Estimates from a network trained on simulations for real and hypothetical materials (not simulated directly):

ML-DFT-r2SCAN run on ZnPtCu (#194) finished: spin-orbit-corrected cohesive energy E_coh = 3.82 eV/atom
ML-DFT-r2SCAN run on Ti3Au4Sn2 (#189) finished: spin-orbit-corrected cohesive energy E_coh = 4.17 eV/atom